# A fitted model's guesses for materials that may not exist

Crystal & Symmetry & Case & Method & Defect formation energy [eV] \\
\hline
Cr3GaLi4O8 & P2/m & neutral gallium-site vacancy (VGa), Ga-rich & ML-r²SCAN+U & 5.67 \\
Y2FeIn8 & P4/mmm & neutral Fe vacancy, Fe-rich & ML-r2SCAN & 0.08 \\
Zn2TeS & Pmn2_1 & neutral sulfur-site vacancy (VS), S-rich & ML-r2SCAN & 3.85 \\
ullmannite-type IrBiSe & - & neutral iridium-site vacancy (VIr), Ir-rich & ML-r2SCAN & 2.05 \\
CeSrN2 & R-3m & neutral cerium-site vacancy (VCe), Ce-rich & ML-r2SCAN & 8.75 \\
RuZr7Ba16O32 & P4/mmm & neutral oxygen-site vacancy (VO), O-rich & ML-r2SCAN & 4.72 \\
CuAgBaSiTe4 & I-4 & neutral copper-site vacancy (VCu), Cu-rich & ML-r²SCAN+rVV10 & -0.13 \\
Ti5Y3N8 & R-3m & neutral nitrogen-site vacancy (VN), N-rich & ML-r2SCAN & 3.25 \\
Ag2MgCa2 & Immm & neutral calcium-site vacancy (VCa), Ca-rich & ML-r2SCAN & 1.79 \\
NbScO4 & C2/m & neutral oxygen-site vacancy (VO), O-rich & ML-HSE06 & 5.84 \\
RuLa2 & C2/m & neutral ruthenium-site vacancy (VRu), Ru-rich & ML-r2SCAN & 0.85 \\
Lu2HfN3 & P-3m1 & neutral Hf vacancy, Hf-rich & ML-r2SCAN & 3.44 \\